Output of a DFT surrogate for real and hypothetical materials (not simulated directly).

Calculations on a Ho0.9Nb0.1O1.6/4H-SiC gate stack with ML-r2SCAN with hybrid band edges (remark: a learned potential made the glass; this method failed a lab check; 4f levels left out) yield an Ec(Ho0.9Nb0.1O1.6) - Ec(4H-SiC) of -0.1 eV. Calculations on Mg21V2O24 (space group P2/m) with ML-r2SCAN+U yield an E_f of -3.0 eV atom⁻¹. With ML-r2SCAN, we obtain for a (100) slab of cubic Co (space group Pm-3n) a work function φ of 4.6 eV. With ML-r2SCAN with HSE06 band edges, we obtain for Ti2Ga3 on 4H-SiC(0001) (remark: this method failed a lab check) an electron Schottky barrier of 1.0 eV. With ML-r2SCAN+rVV10, we obtain for melt-quenched amorphous GaS3 (remark: a learned potential made the glass) an E of 21 GPa. Calculations on trigonal MgCd2As2 (space group P-3m1) (at a temperature of 300 K) with ML-r2SCAN yield an isotopically pure lattice thermal conductivity of 1.1 W/mK. Calculations on AuSn on AlGaN2(10-10) with ML-r2SCAN with HSE06 band edges (remark: this method failed a lab check) yield an electron Schottky barrier of 1.9 eV. Calculations on orthorhombic BiCuRuO5 (space group P2221) with ML-r2SCAN+U yield an E_f of -1.1 eV atom⁻¹. Calculations on a (22-1) slab of monoclinic Li2ScGaS4 (space group C2) with ML-r2SCAN yield a surface energy per unit area of 0.5 J/m^2. Calculations on orthorhombic SbB3 (space group Imma) with ML-r2SCAN yield a low-frequency dielectric constant of 11. Calculations on tetragonal BaTiO3 (110) on Ba2BiSbO6 (01-12) with ML-r2SCAN+rVV10 (remark: this method failed a lab check) yield a work of separation of 1.0 J/m^2. Calculations on amorphous Al23As24Te40S13 with ML-r2SCAN with HSE06's shift (remark: a learned potential made the glass; this method failed a lab check) yield an estimated Tauc-plot optical bandgap of 1.1 eV. With ML-r2SCAN, we obtain for a neutral La vacancy in La3Pt4Zn4 (space group Immm) (La-rich) a defect formation energy of 3.6 eV. Calculations on potassium at the barium position in cubic Ba6SnO8 (space group Fm-3m) with ML-r2SCAN with HSE06 band edges (remark: further charges may be stable) yield an ε(0/-) − Ev of 0.6 eV. With ML-r2SCAN+rVV10, we obtain for La9SnAs3Se9O2 (space group C2/m) (at 300 K) an isotopically pure lattice thermal conductivity of 1.2 W/mK. With ML-r2SCAN+rVV10, we obtain for rhombohedral Cd2SiIr4Se6O4 (space group R3m) a shear elastic modulus of 40 GPa.